| crystal | space group | system | theory | remark | result |
|---|---|---|---|---|---|
| AlPO4 | Ima2 | Mg_Al center | ML-r²SCAN with HSE06 band edges | further charges may be stable | acceptor level (0/-) above Ev 2.36 eV |
| Ag2MoO4 | Fd-3m | - | ML-r2SCAN | - | rigidity modulus 11.1 GPa |
| Ni3Li2Ga intermetallic | P4/mmm | - | ML-r2SCAN | - | ωp 5.11 eV |
| Si2N4O4Se4F4 | P2/c | - | ML-r²SCAN+rVV10 | - | hole effective mass mp* 2.44 m₀ |